Surrogate-model predictions

Pm$\bar{3}$m Ni$_3$Si(100) with a Pm$\bar{3}$n W(100) overlayer / ML-predicted r2SCAN+rVV10 / work of separation: 6.19 J/m²
P6$_3$/mmc Cr$_2$AlC(0001) with a P$\bar{6}$2m Pd$_2$Si(0001) overlayer / ML-predicted r2SCAN+rVV10 / work of separation: 3.98 J/m²
R3m CsGeI$_3$(11$\bar{2}$0) with a Pm$\bar{3}$n Mo$_3$Ge(110) overlayer / ML-predicted r2SCAN+rVV10 (remark: this method failed a lab check: work of separation) / work of separation: 2.04 J/m²
Fm-3m NaH(100) on R-3m CaGa2As2(11-20) / ML-predicted r2SCAN+rVV10 / work of separation: 0.49 J/m²
Fd$\bar{3}$m Fe$_3$O$_4$(100) with a Pm$\bar{3}$m Pd$_3$Sn(100) overlayer / ML-predicted r2SCAN+rVV10 / work of separation: 2.16 J/m²
C2/m BaBiO$_3$(111) with a Pnma Sb$_2$S$_3$(100) overlayer / ML-predicted r2SCAN+rVV10 / work of separation: 0.56 J/m²
P63/mmc Sr(0001) on P-3m1 Ta2C(0001) / ML-predicted r2SCAN+rVV10 / work of separation: 2.08 J/m²
Pm$\bar{3}$m ScPd$_3$(100) with a Pnma NiGe(001) overlayer / ML-predicted r2SCAN+rVV10 / work of separation: 3 J/m²
P4$_2$/nmc ZrO$_2$(100) with a Fm$\bar{3}$m HoS(100) overlayer / ML-predicted r2SCAN+rVV10 (remark: this method failed a lab check: work of separation) / work of separation: 1.28 J/m²
Pt(001) on Ti-ended Ti2SC(0001) (211 MAX structure) / ML-predicted r2SCAN+rVV10 (remark: this method has passed no lab check, and failed one on pairs that react) / work of separation: 6.54 J/m²
P$\bar{3}$m1 ZrTe$_2$(0001) with a P$\bar{3}$m1 NiTe$_2$(0001) overlayer / ML-predicted r2SCAN+rVV10 / work of separation: 0.44 J/m²
Im-3m Li(111) on P63/mmc Sr(10-10) / ML-predicted r2SCAN+rVV10 / work of separation: 0.88 J/m²
I41md NbP(001) on Cmcm InBr(010) / ML-predicted r2SCAN+rVV10 (remark: this method failed a lab check: work of separation) / work of separation: 1.66 J/m²
Fd-3m PrMg2(110) on Pnma Cr3C2(101) / ML-predicted r2SCAN+rVV10 / work of separation: 3.25 J/m²
P63/mmc Hf(10-11) on Pm-3m TmIn3(100) / ML-predicted r2SCAN+rVV10 / work of separation: 2.91 J/m²
P6/mmm YSi2(11-20) on R-3m Pt2Te3(0001) / ML-predicted r2SCAN+rVV10 / work of separation: 0.74 J/m²
I4/mmm Mn$_2$Au(001) with an I4$_1$md NbAs(001) overlayer / ML-predicted r2SCAN+rVV10 / work of separation: 4.65 J/m²
Pnnm CrB$_4$(100) with a Pm$\bar{3}$m CuAu$_3$(100) overlayer / ML-predicted r2SCAN+rVV10 / work of separation: 3.42 J/m²
Fm$\bar{3}$m Al(100) with a P4/mmm MnAl(001) overlayer / ML-predicted r2SCAN+rVV10 / work of separation: 4.3 J/m²
Pbcn Rh$_2$O$_3$(100) with an I4$_1$md NbP(001) overlayer / ML-predicted r2SCAN+rVV10 (remark: this method failed a lab check: work of separation) / work of separation: 4.52 J/m²
Fm$\bar{3}$m GeTe(110) with an Imma SiB$_3$(100) overlayer / ML-predicted r2SCAN+rVV10 / work of separation: 2.11 J/m²
P-3m1 Sb2Te(0001) on Fm-3m Mg2Ge(111) / ML-predicted r2SCAN+rVV10 (remark: this method failed a lab check: work of separation) / work of separation: 0.72 J/m²
F$\bar{4}$3m InSb(110) with a R$\bar{3}$m KPrTe$_2$(10$\bar{1}$4) overlayer / ML-predicted r2SCAN+rVV10 / work of separation: 0.42 J/m²
Fd-3m LaNi2(111) on P42/nmc HfO2(100) / ML-predicted r2SCAN+rVV10 (remark: this method failed a lab check: work of separation) / work of separation: 1.83 J/m²
Cmcm CaSO$_4$(001) with a P2$_1$/m V$_2$O$_5$(001) overlayer / ML-predicted r2SCAN+rVV10 / work of separation: 0.2 J/m²
Fm$\bar{3}$m Th(111) with a P$\bar{3}$m1 HfTe$_2$(0001) overlayer / ML-predicted r2SCAN+rVV10 / work of separation: 1.29 J/m²
Pm-3n Nb3Ge(111) on R-3m KLaO2(0001) / ML-predicted r2SCAN+rVV10 (remark: this method failed a lab check: work of separation) / work of separation: 0.51 J/m²
F$\bar{4}$3m SiC(110) with a P$\bar{3}$m1 PtS$_2$(0001) overlayer / ML-predicted r2SCAN+rVV10 / work of separation: 0.62 J/m²
Fddd Ag$_2$SO$_4$(001) with a P4/mmm BaNb$_7$O$_9$(001) overlayer / ML-predicted r2SCAN+rVV10 (remark: this method failed a lab check: work of separation) / work of separation: 1.14 J/m²
P63/mmc Pt2B(0001) on P63/mmc Tl(10-11) / ML-predicted r2SCAN+rVV10 / work of separation: 2.4 J/m²
I4$_1$/amd ScPO$_4$(110) with a Fm$\bar{3}$m ZrO$_2$(110) overlayer / ML-predicted r2SCAN+rVV10 / work of separation: 1.61 J/m²
P21 Te2O5(001) on I-42d CuGaTe2(110) / ML-predicted r2SCAN+rVV10 / work of separation: 0.48 J/m²